Machine-learning estimates, not calculations

orthorhombic Pd2B(010)/cubic CsPbF3(100) stack by ML-r2SCAN+rVV10 (remark: this method failed a lab check: work of separation) => work of separation (WoS) 0.83 J m-2
anti-ThCr2Si2-type La2BiO2(103)/cubic TiN(100) stack by ML-r2SCAN+rVV10 => work of separation (WoS) 1.11 J m-2
tetragonal V8N(100)/cubic TiW(100) [bcc (100)] stack by ML-r2SCAN+rVV10 => work of separation (WoS) 4.75 J m-2
foordite SnNb2O6(100)/monoclinic Ta2O5(100) stack by ML-r2SCAN+rVV10 => work of separation (WoS) 0.2 J m-2
Al(001) on NbN(110) (rock salt structure) by ML-r2SCAN+rVV10 (remark: this method has passed no lab check, and failed one on pairs that react) => interfacial cleavage energy 2.93 J m-2
fcc Pt(111)/rhombohedral RbSmS2(10-11) stack by ML-r2SCAN+rVV10 (remark: this method failed a lab check: work of separation) => work of separation (WoS) 1.24 J m-2
CsCl-type TbZn(110)/cubic CoO(100) stack by ML-r2SCAN+rVV10 (remark: this method failed a lab check: work of separation) => work of separation (WoS) 1.91 J m-2
δ-ZnCl2(010)/tetragonal HfO2(100) stack by ML-r2SCAN+rVV10 => work of separation (WoS) 1.07 J m-2
P-3m1 SrZn2P2(0001) on Fm-3m Rb2O(111) by ML-r2SCAN+rVV10 => work of separation (WoS) 0.4 J m-2
α-V3S(110)/orthorhombic SrSn(111) stack by ML-r2SCAN+rVV10 => work of separation (WoS) 1.34 J m-2
hexagonal CuS(0001)/cubic CeO2(111) stack by ML-r2SCAN+rVV10 (remark: this method failed a lab check: work of separation) => work of separation (WoS) 1.26 J m-2
Fm-3m Ca(100) on R-3m MgB9N(0001) by ML-r2SCAN+rVV10 (remark: this method failed a lab check: work of separation) => work of separation (WoS) 1.47 J m-2
P4/nmm ZrSiS(001) on P6422 TaSi2(0001) by ML-r2SCAN+rVV10 => work of separation (WoS) 1.16 J m-2
hexagonal PtSn(10-10)/cubic ScF3(110) stack by ML-r2SCAN+rVV10 (remark: this method failed a lab check: work of separation) => work of separation (WoS) 0.37 J m-2
P63/mmc Ti(0001) on P42/ncm AuI(001) by ML-r2SCAN+rVV10 (remark: this method failed a lab check: work of separation) => work of separation (WoS) 1.47 J m-2
I4/mcm Pt3Ge(211) on Pmc21 AlInN2(010) [wurtzite (10-10)] by ML-r2SCAN+rVV10 (remark: this method failed a lab check: work of separation) => work of separation (WoS) 2.62 J m-2
I4/mmm Pt2Si(101) on P6/mmm YCo5(10-10) by ML-r2SCAN+rVV10 => work of separation (WoS) 3.32 J m-2
rutile IrO2(100)/D03 Fe3Si(110) stack by ML-r2SCAN+rVV10 => work of separation (WoS) 3.85 J m-2
Pnma Nb2C(011) on P4/mmm MnIr(112) by ML-r2SCAN+rVV10 => work of separation (WoS) 3.46 J m-2
cubic ZrRu(100)/PbFCl-type NdOCl(001) stack by ML-r2SCAN+rVV10 (remark: this method failed a lab check: work of separation) => work of separation (WoS) 0.92 J m-2
hexagonal Ta4AlC3(0001)/tetragonal BaS3(101) stack by ML-r2SCAN+rVV10 (remark: this method failed a lab check: work of separation) => work of separation (WoS) 2.3 J m-2
hcp Os(10-10)/hcp Er(10-11) stack by ML-r2SCAN+rVV10 => work of separation (WoS) 4.54 J m-2
hexagonal Nb2AlC(0001)/hexagonal TiB2(0001) stack by ML-r2SCAN+rVV10 => work of separation (WoS) 8.2 J m-2
MAX-phase Ti2AlN(0001)/cubic PtAl(111) stack by ML-r2SCAN+rVV10 => work of separation (WoS) 4.59 J m-2